Rough figures, taken from calculations and perturbed at random

crystal  space group  system  functional  remark  E_bind (> 0 is attractive) for (Ca_Hf-F_i)^{3-} from Ca_Hf^{2-} + F_i^{1-} [eV]
monoclinic hafnia  P2_1/c, no. 14  Ca-F pair (Ca_Hf–F_i)  approximate DFT-HSE06  Ca_Hf–F_i can rearrange into a lower defect; F_i can rearrange into a lower defect  0.37